ML estimates for known or invented materials (not simulated directly)

With ML-r²SCAN, we obtain for Ti3Co2In3 (space group P-62m, no. 189) an imaginary dielectric function ε2 (interband only) at 0.75 eV of 40.3.
Calculations on Cu5Au3 (space group Cmmm, no. 65) with ML-r²SCAN yield an imaginary dielectric function ε2 (interband only) at 0.75 eV of 16.0.
Calculations on Ba2Au5Zn4 (space group Fmmm, no. 69) with ML-r²SCAN yield an imaginary dielectric function ε2 (interband only) at 0.75 eV of 53.
With ML-r²SCAN, we obtain for Ba6Zr9Cu5Ru10 (space group P-6m2, no. 187) an imaginary dielectric function ε2 (interband only) at 0.75 eV of 38.3.
With ML-r²SCAN, we obtain for YRh7 (space group Immm, no. 71) an imaginary dielectric function ε2 (interband only) at 0.75 eV of 104.
With ML-r²SCAN, we obtain for Ti3Ta2Ge3 (space group P63/mcm) an imaginary dielectric function ε2 (interband only) at 0.75 eV of 36.5.
With ML-r²SCAN, we obtain for Mg2Rh9Ga (space group P4/mmm) an imaginary dielectric function ε2 (interband only) at 0.75 eV of 90.
Calculations on Ti2RhAl (space group P4/mmm) with ML-r²SCAN yield an imaginary dielectric function ε2 (interband only) at 0.75 eV of 45.9.
Calculations on Zr6Mn5Al (space group Immm) with ML-r²SCAN yield an imaginary dielectric function ε2 (interband only) at 0.75 eV of 47.9.
Calculations on Mg8RaPt2 (space group Immm, no. 71) with ML-r²SCAN yield an imaginary dielectric function ε2 (interband only) at 0.75 eV of 59.
Calculations on Li5Ga3 (space group P-3m1, no. 164) with ML-r²SCAN yield an imaginary dielectric function ε2 (interband only) at 0.75 eV of 13.5.
With ML-r²SCAN, we obtain for Sc5PSe5 (space group C2/m, no. 12) an imaginary dielectric function ε2 (interband only) at 0.75 eV of 6.7.